Estimates, from a fitted model

ML-estimated fusion temperature [K]
ScPb is 1600
IrGeF6 is 790
PtP is 1400
KAg13 is 1100
VHoPt2O6 is 1600
Si3Ru7 is 2000
CrF6 (Pnma, No. 62) is 260
ZrCu2 is 1300